ML-r2SCAN predicts that K2Cu2O3 (I41/amd) (remark: without LO-TO splitting) has a highest Γ-point phonon frequency of 630 1/cm. ML-r2SCAN predicts that Mg11Sc2FeCu2PO20 (Cm) (remark: without LO-TO splitting) has a highest Γ-point phonon frequency of 782 1/cm. ML-HSE06 predicts that Ca6Nb2O11 (P1) (remark: without LO-TO splitting) has a highest Γ-point phonon frequency of 794 1/cm. ML-r2SCANh gives tetragonal Cu2SiS4 (I-4) (remark: without LO-TO splitting) a highest Γ-point phonon frequency of 520 1/cm. ML-r2SCAN predicts that orthorhombic PdNiGe2 (Pmc2_1) (remark: without LO-TO splitting) has a highest Γ-point phonon frequency of 269 1/cm. ML-r2SCAN gives rhombohedral BiAgS2 (R-3m) (remark: without LO-TO splitting) a highest Γ-point phonon frequency of 240 1/cm. ML-r2SCAN+U predicts that orthorhombic Cu2Co2InAlO8 (Imm2) (remark: without LO-TO splitting) has a highest Γ-point phonon frequency of 734 1/cm. ML-r2SCAN gives monoclinic AlKF4 (P2_1/m) (remark: without LO-TO splitting) a highest Γ-point phonon frequency of 691 1/cm.